Within ML-r²SCAN+rVV10, TiN(001) in contact with scheelite-structured SrMoO4(112) (remark: this method failed a lab check) is found to have a work of separation of 0.90 J/m².
Within ML-HSE06 on a learned potential's paths, Ca vacancy diffusion in Ca2IrO4 (Fd-3m, No. 227) (ion charge: 2, path: the easiest) is found to have a migration barrier of 0.80 eV.
melt-quenched amorphous As27Te8Se65 (at.%) was studied in ML-r²SCAN+rVV10 (remark: a learned potential made the glass), where its formation energy equals 0.01 eV/atom.
Within ML-r2SCAN, Ge and In on each other's sites in K4In4Si6Ge21 (I-4m2) (charge: 0) is found to have an energy to exchange two nearby atoms of 0.40 eV.
Within ML-r2SCAN, C11H12N4O (C2/c, No. 15) is found to have a hole mass of 8.0 m_e.
a (210)-oriented Sr2MgNbO6 surface (Fm-3m, No. 225) was studied in ML-r2SCAN, where its surface energy equals 1.08 J/m2.
Hf2Ti3Pd2YIn3 (P3m1, No. 156) was studied in ML-HSEsol (remark: without LO-TO splitting), where its highest zone-center phonon equals 242 cm-1.
Hg in Ni at 550 K was studied in ML-r2SCAN, where its free energy of segregation to grain boundaries equals -0.81 eV.